# Values estimated by a neural network for possibly hypothetical materials

Calculations on Li₂NiO₂ (C2/m, No. 12) with ML-r2SCAN meta-GGA (remark: without LO-TO splitting) yield a highest Γ-point phonon frequency of 599 cm-1. With ML-HSE06 hybrid DFT, we obtain for Sr₁₀CaAlAsPt₆O₂₇ (P1, No. 1) (remark: without LO-TO splitting) a highest Γ-point phonon frequency of 772 cm-1. Calculations on GdScO₃ (Pnma, No. 62) with ML-r2SCAN meta-GGA (remark: without LO-TO splitting) yield a highest Γ-point phonon frequency of 667 cm-1. With ML-r2SCAN meta-GGA, we obtain for K₂(H₃PO₄)(SeO₄) (Pc, No. 7) (remark: without LO-TO splitting) a highest Γ-point phonon frequency of 2968 cm-1. With ML-r²SCAN+rVV10, we obtain for HoSiHSe2O (P-1) (remark: without LO-TO splitting) a highest Γ-point phonon frequency of 2509 cm-1. Calculations on Cd₂Ge (Pnma, No. 62) with ML-r2SCAN meta-GGA (remark: without LO-TO splitting) yield a highest Γ-point phonon frequency of 180 cm-1. With ML-r2SCAN meta-GGA, we obtain for Zr3Ti2Ga3 (P63/mcm) (remark: without LO-TO splitting) a highest Γ-point phonon frequency of 287 cm-1. Calculations on Dy2ZrS5 (Pnma) with ML-r2SCAN meta-GGA (remark: without LO-TO splitting) yield a highest Γ-point phonon frequency of 362 cm-1. Calculations on Sr₆CrNi₂SbO₁₃ (P1̄, No. 2) with ML-r2SCAN meta-GGA (remark: without LO-TO splitting) yield a highest Γ-point phonon frequency of 719 cm-1. With ML-r²SCAN+rVV10, we obtain for Ag₃BiGa₂Te₆ (I4̄, No. 82) (remark: without LO-TO splitting) a highest Γ-point phonon frequency of 190 cm-1. Calculations on Ca₂Ga₂Se₅ (P3̄m1, No. 164) with ML-r²SCAN+rVV10 (remark: without LO-TO splitting) yield a highest Γ-point phonon frequency of 332 cm-1. With ML-r2SCAN meta-GGA, we obtain for Pd₂ZrSn (P6₃/mmc, No. 194) (remark: without LO-TO splitting) a highest Γ-point phonon frequency of 194 cm-1. With ML-r2SCAN meta-GGA, we obtain for MgGa₂GeO₆ (R3̄m, No. 166) (remark: without LO-TO splitting) a highest Γ-point phonon frequency of 782 cm-1. With ML-r²SCAN+U, we obtain for Sr₄Ca₆Cu₅Br₁₀O₁₀ (Cmc2₁, No. 36) (remark: without LO-TO splitting) a highest Γ-point phonon frequency of 642 cm-1. With ML-r²SCAN+U, we obtain for Sc₂AlVO₆ (P1, No. 1) (remark: without LO-TO splitting) a highest Γ-point phonon frequency of 697 cm-1. Calculations on Mn2AlMo5O9F4 (P1) with ML-r²SCAN+U (remark: without LO-TO splitting) yield a highest Γ-point phonon frequency of 748 cm-1. Calculations on C₁₂H₈F₃N₃O (P1̄, No. 2) with ML-r²SCAN+rVV10 (remark: without LO-TO splitting) yield a highest Γ-point phonon frequency of 3194 cm-1. Calculations on Ag₂InBSe₄ (I4̄, No. 82) with ML-r2SCAN meta-GGA (remark: without LO-TO splitting) yield a highest Γ-point phonon frequency of 533 cm-1. Calculations on ZnPtWO₆ (Pc, No. 7) with ML-r2SCAN meta-GGA (remark: without LO-TO splitting) yield a highest Γ-point phonon frequency of 857 cm-1. With ML-r2SCAN meta-GGA, we obtain for Zn₂Cd₂TeS₃ (R3m, No. 160) (remark: without LO-TO splitting) a highest Γ-point phonon frequency of 308 cm-1. Calculations on KAs₄O₆Br (P6/mmm, No. 191) with ML-r²SCAN+rVV10 (remark: without LO-TO splitting) yield a highest Γ-point phonon frequency of 816 cm-1. With ML-r2SCAN meta-GGA, we obtain for SbH₂AsO₄ (Pna2₁, No. 33) (remark: without LO-TO splitting) a highest Γ-point phonon frequency of 3270 cm-1. With ML-r²SCAN+rVV10, we obtain for Ba6W3O (Cmc21) (remark: without LO-TO splitting) a highest Γ-point phonon frequency of 374 cm-1. Calculations on VAlRhO6 (P-31c) with ML-r2SCAN meta-GGA (remark: without LO-TO splitting) yield a highest Γ-point phonon frequency of 753 cm-1. With ML-r2SCAN meta-GGA, we obtain for SrMg₂NbSiMo₇ (Fmm2, No. 42) (remark: without LO-TO splitting) a highest Γ-point phonon frequency of 380 cm-1. Calculations on Pr3NbO7 (C2221) with ML-r2SCAN meta-GGA (remark: without LO-TO splitting) yield a highest Γ-point phonon frequency of 824 cm-1. With ML-r²SCAN+U, we obtain for NiPdF₄ (Pmn2₁, No. 31) (remark: without LO-TO splitting) a highest Γ-point phonon frequency of 522 cm-1. Calculations on Sn2SiO6 (P21212) with ML-r2SCAN meta-GGA (remark: without LO-TO splitting) yield a highest Γ-point phonon frequency of 886 cm-1. Calculations on VTiGe (P4/nmm, No. 129) with ML-r2SCAN meta-GGA (remark: without LO-TO splitting) yield a highest Γ-point phonon frequency of 342 cm-1. Calculations on HfWO₅ (P2₁/c, No. 14) with ML-r²SCAN+U (remark: without LO-TO splitting) yield a highest Γ-point phonon frequency of 989 cm-1. Calculations on BaCN₂ (I4/mcm, No. 140) with ML-r²SCANh (remark: without LO-TO splitting) yield a highest Γ-point phonon frequency of 1994 cm-1. With ML-r2SCAN meta-GGA, we obtain for PrYSiO₄Te (Pbcm, No. 57) (remark: without LO-TO splitting) a highest Γ-point phonon frequency of 964 cm-1.